Learned estimates of DFT results for known or invented materials

ML-r2SCAN meta-GGA run on scandium tantalate [Cmcm, No. 63] finished: direction-averaged phonon thermal conductivity of the isotopically pure crystal at room temperature from the Boltzmann transport equation with r2SCAN = 11.6 W/mK
ML-HSE06 + SOC run on In0.625Ga0.375As0.875P0.125/In0.4375Al0.5625P0.625Sb0.375 on GaAs0.125Sb0.875(001) (remark: this method failed a lab check) finished: valence band offset of In0.625Ga0.375As0.875P0.125 with respect to In0.4375Al0.5625P0.625Sb0.375 = 0.04 eV
ML-r2SCAN+rVV10 run on PdBr2 bilayer (remark: this method failed a lab check) finished: separation energy per unit area = 0.262 J/m^2
an ML model of a dielectric-dependent hybrid + SOC run on BiScxIn1−xO3 (x = 0.5)/PbHfO3 on LaScO3(001) (remark: this method failed a lab check) finished: conduction band offset of PbHfO3 with respect to BiSc0.5In0.5O3 = -0.08 eV
ML-RPBE run on SeMoIr2 [Cmcm, No. 63], (010) surface finished: adsorption energy of atomic nitrogen at the GGA-RPBE level = 1.59 eV
ML-r2SCAN+rVV10 with HSE06 band edges run on KBiO2 [R-3m], Pb on Bi's site (remark: further charges may be stable) finished: acceptor level (−/0) above Ev = 0.86 eV
an ML model of the study of adsorption in HSE06 (starting from r2SCAN's structures) run on Ba12Mg2ZrAs8Se4 [P2, No. 3], (100) surface finished: ΔE_ads(CO) at the HSE06 level = -0.49 eV
ML-r2SCAN with HSE06's shift run on amorphous Si74Ca26 oxynitride with 25% N (remark: a learned potential made the glass; this method failed a lab check) finished: estimated optical band gap (Tauc) = 5.59 eV